Output of a DFT surrogate for known or invented materials (not calculations):

Task: estimate the ML-r2SCAN+rVV10 result for orthorhombic AcBiSb₃TeP₃O₁₄ [Pbcn] (remark: without LO-TO splitting).
Answer: highest zone-center phonon 1147 cm⁻¹